Estimates for ideal, clean interfaces

Crystal & Theory & Remark & Work of separation [J/m²] \\
\hline
CuAu(101) on Al-ended Ta2AlC(0001) (211 MAX structure) & ML-r2SCAN+rVV10 & this method has passed no lab check, and failed one on pairs that react & 3.11 \\
LiTl(100) with a TaN(10-10) [P-6m2] overlayer & ML-r2SCAN+rVV10 & - & 1.74 \\
TbMg(111) with a TiGa3(101) overlayer & ML-r2SCAN+rVV10 & - & 2.79 \\
Fm-3m Ar(100) on P-1 HfZrO4(101) [baddeleyite (-101)] & ML-r2SCAN+rVV10 & - & 0.19 \\
P4/mmm MnPt(001) on Cmcm Pd3Te2(010) & ML-r2SCAN+rVV10 & - & 3.12 \\
LaSF(001) with a TiW(100) [bcc (100)] overlayer & ML-r2SCAN+rVV10 & this method failed a lab check: work of separation & 1.72 \\
ZnGa2S4(100) with an Ag(100) overlayer & ML-r2SCAN+rVV10 & this method failed a lab check: work of separation & 0.81 \\
Pnma PtSi(100) on P-3m1 CaMg2N2(0001) & ML-r2SCAN+rVV10 & this method failed a lab check: work of separation & 2.81 \\
Fm-3m Cu(110) on P63mc MgTe(11-20) & ML-r2SCAN+rVV10 & this method failed a lab check: work of separation & 1.21 \\
hexagonal Co(10-10) with an In(001) overlayer & ML-r2SCAN+rVV10 & - & 2.33 \\
InP(110) with a Ni3Se2(11-20) overlayer & ML-r2SCAN+rVV10 & this method failed a lab check: work of separation & 2.26 \\
V(110) on Ru-ended RuSi(111) (caesium chloride structure) & ML-r2SCAN+rVV10 & this method has passed no lab check, and failed one on pairs that react & 4.88 \\
P-31m PbSb2O6(10-12) on Pnna GeAsSe(001) & ML-r2SCAN+rVV10 & - & 0.4 \\
Pd(100) with a Ni3Si(100) overlayer & ML-r2SCAN+rVV10 & - & 4.62 \\
Ti2GaN(0001) with a Ti3Ge(110) overlayer & ML-r2SCAN+rVV10 & - & 3.95 \\
cubic SrZrO3(100) with a wurtzite CuI(10-10) overlayer & ML-r2SCAN+rVV10 & - & 0.62 \\
Sr2SnS4(100) with a Ni3Se2(01-12) overlayer & ML-r2SCAN+rVV10 & this method failed a lab check: work of separation & 0.48 \\
antifluorite-structured Na2O(110) covered by Rh(001) & ML-r2SCAN+rVV10 & this method failed a lab check: a work of adhesion's change between two substrates & 1.61 \\
AcH2(111) with a Pt3Ge2(001) overlayer & ML-r2SCAN+rVV10 & - & 1.88 \\
P-3m1 Mg3Sb2(01-11) on P63/mmc InSe(0001) & ML-r2SCAN+rVV10 & - & 0.1 \\
MoSi2(101) with a NbP(101) overlayer & ML-r2SCAN+rVV10 & - & 3.1 \\
GaAs(100) with a Ba2CaWO6(110) overlayer & ML-r2SCAN+rVV10 & - & 1.51 \\
Pm-3m TiRu(111) on Pnnm Zr2Se(010) & ML-r2SCAN+rVV10 & - & 3.88 \\
RbSmSe2(0001) with a SrSn(010) overlayer & ML-r2SCAN+rVV10 & this method failed a lab check: work of separation & 0.27 \\